Estimates from a network trained on simulations for materials that may not exist (not first-principles results).

Crystal & Space group & Case & Functional & Remark & Result \\
\hline
orthorhombic La$_{6}$Zn$_{3}$Hg$_{2}$Ge$_{3}$S$_{19}$ & Imm2, no. 44 & - & ML-r²SCAN & - & electron effective mass 1.08 m_e \\
trigonal AlCrSi$_{3}$Ge$_{3}$Mo$_{3}$Pd & P3m1, no. 156 & - & ML-r²SCAN & - & E$_{form}$ -0.25 eV atom⁻¹ \\
Fm-3m LaTe(100) on Fm-3m CdO(100) & - & - & ML-r²SCAN+rVV10 with HSE06 band edges & this method failed a lab check & Schottky barrier height for electrons -1.07 eV \\
monoclinic SnPO$_{3}$F (tin(II) monofluorophosphate) & P2$_{1}$/c, no. 14 & Y$_{Sn}$, in the growth that favours it most & ML-r²SCAN+rVV10 with HSE06 band edges & further charges may be stable & defect formation energy at mid-gap 2.12 eV \\
orthorhombic Ta$_{3}$I$_{7}$ (001)/tetragonal hafnium oxide (001), coincidence cell 2 & - & - & ML-r²SCAN+rVV10 & this method failed a lab check & work per unit area to separate the interface into two free surfaces 0.21 J/m^2 \\
monoclinic EuBr$_{3}$·6H$_{2}$O & P2/c, no. 13 & V$_{O}$ migration, ion charge: -2, path: the easiest & ML-HSE06 on a learned potential's paths & - & migration energy 0.69 eV \\
orthorhombic SnO (tin monoxide) & Pnma, no. 62 & - & ML-r²SCAN & - & electronic dielectric permittivity ε$_{el}$ (r2SCAN meta-GGA) 7.23 \\
Y3Mg3ZnGa6Cu & P1 & - & ML-r²SCAN & - & E$_{form}$ -0.47 eV atom⁻¹ \\
monoclinic Mg$_{4}$SiGe$_{3}$P$_{8}$ & C2/m, no. 12 & - & ML-DD-RSH-CAM with spin-orbit coupling & - & estimated E$_{gap}$ 1.74 eV \\
P-43n Ag3PO4(100) on P2/c InNbO4(010) & - & - & ML-r²SCAN+rVV10 with HSE06 band edges & - & VBO (Ag$_{3}$PO$_{4}$ − InNbO$_{4}$) 1.00 eV \\
Pt3Sn on Si(110) & - & - & ML-r²SCAN with HSE06 band edges & this method failed a lab check & Schottky barrier height for electrons 0.66 eV \\
monoclinic K$_{3}$LiIn$_{4}$Se$_{8}$ & P2$_{1}$, no. 4 & - & ML-HSE & - & estimated E$_{gap}$ 2.53 eV \\
rhombohedral Ta$_{2}$Ru$_{4}$ZnAg & R$\bar{3}$m, no. 166 & (12$\bar{3}$8) slab & ML-r²SCAN & - & surface energy per unit area 2.49 J/m^2 \\
Mg3SrS4 & Pmn21 & temperature: 300 & ML-r²SCAN & - & isotropic average of the lattice thermal conductivity tensor at 300 K without isotopic disorder (phonon Boltzmann equation, r2SCAN meta-GGA) 5.6 W/(m·K) \\
tetragonal La$_{2}$Mo$_{2}$O$_{7}$ & I4$_{1}$/a, no. 88 & - & ML-r²SCAN+U and HSE06 & - & total (electronic + ionic) dielectric constant 26.7 \\
monoclinic SrCa$_{2}$PbBr$_{8}$ & P2/m, no. 10 & - & ML-r²SCAN+rVV10 & - & G 9.3 GPa \\
rhombohedral Tl$_{6}$IrO$_{12}$ & R$\bar{3}$, no. 148 & - & ML-HSE & - & high-frequency dielectric constant 7.37 \\
glassy Hf$_{0.77}$Sr$_{0.14}$Lu$_{0.09}$O$_{1.815}$ & - & - & ML-r²SCAN+rVV10 & a learned potential made the glass & ρ 8.68 g/cm³ \\
monoclinic Cs$_{15}$K$_{3}$DyTm$_{3}$Ti$_{6}$O$_{27}$ & Pc, no. 7 & at 300 K & ML-r²SCAN & - & isotopically pure lattice thermal conductivity 0.60 W/(m·K) \\
orthorhombic Ta$_{3}$N$_{5}$ (tantalum(V) nitride) & Cmcm, no. 63 & (100) slab, from the bulk band edges & ML-HSE & - & IP 6.03 eV \\
LaAlN2 & P3121 & N vacancy & ML-r²SCAN with HSE06 band edges & further charges may be stable & donor level (+1/0) above E$_{v}$ 3.16 eV \\
cubic TaTl$_{3}$Po$_{4}$ & I$\bar{4}$3m, no. 217 & (100) slab & ML-r²SCAN & - & surface energy per unit area 0.14 J/m^2 \\
glassy Sc$_{0.42}$Lu$_{0.37}$La$_{0.21}$O$_{1.5}$ & - & - & ML-r²SCAN+rVV10 & a learned potential made the glass & ΔE$_{form}$ -3.75 eV atom⁻¹ \\
TiN(001) on AlF3(01−12) (rhombohedral trifluoride structure) & - & - & ML-r²SCAN+rVV10 & this method failed a lab check & reversible work per unit area to separate the interface into two free surfaces 0.59 J/m^2 \\